Output of a DFT surrogate for real and hypothetical materials (not calculations).

## film of a-Hf₀.₉Sr₀.₁O₁.₁₆N₀.₅ on InAlAs₂
ML-r²SCAN with hybrid band edges results
remark: a learned potential made the glass; this method failed a lab check
electron barrier: 1.39 eV

## film of a-Sc₀.₅Ti₀.₅O₁.₀₇P₀.₄₆ on In₂AsP
ML-r²SCAN with hybrid band edges results
remark: a learned potential made the glass; this method failed a lab check
electron barrier: 1.80 eV

## amorphous Al0.7Ba0.3O1.35 on GaN
ML-r²SCAN with hybrid band edges results
remark: a learned potential made the glass; this method failed a lab check
electron barrier: 2.19 eV

## amorphous Si0.7Y0.3O1.59N0.18 on InP
ML-r²SCAN with hybrid band edges results
remark: a learned potential made the glass; this method failed a lab check
electron barrier: 3.56 eV

## film of a-ScYO₃ on GaAs
ML-r²SCAN with hybrid band edges results
remark: a learned potential made the glass; this method failed a lab check
electron barrier: 1.94 eV

## film of a-Si₀.₈Pr₀.₂O₁.₆₃N₀.₁₈ on InP
ML-r²SCAN with hybrid band edges results
remark: a learned potential made the glass; this method failed a lab check; 4f levels left out
electron barrier: 3.70 eV

## film of a-Nb₀.₇Si₀.₃O₁.₇₁N₀.₄₃ on Si
ML-r²SCAN with hybrid band edges results
remark: a learned potential made the glass; this method failed a lab check
electron barrier: 0.19 eV

## film of a-B₀.₈Sm₀.₂O₁.₅ on 4H-SiC
ML-r²SCAN with hybrid band edges results
remark: a learned potential made the glass; this method failed a lab check; 4f levels left out
electron barrier: 2.43 eV

## film of a-Zr₀.₇Sr₀.₃O₁.₂₄N₀.₃₁ on InGaSb₂
ML-r²SCAN with hybrid band edges results
remark: a learned potential made the glass; this method failed a lab check
electron barrier: 2.40 eV

## film of a-Y₀.₉Al₀.₁O₁.₅ on SiGe₃
ML-r²SCAN with hybrid band edges results
remark: a learned potential made the glass; this method failed a lab check
electron barrier: 2.31 eV

## film of a-Tb₀.₈Si₀.₂O₁.₆ on Si
ML-r²SCAN with hybrid band edges results
remark: a learned potential made the glass; this method failed a lab check; 4f levels left out
electron barrier: 1.92 eV

## film of a-Zr₀.₆La₀.₄O₁.₈ on Si
ML-r²SCAN with hybrid band edges results
remark: a learned potential made the glass; this method failed a lab check
electron barrier: 1.57 eV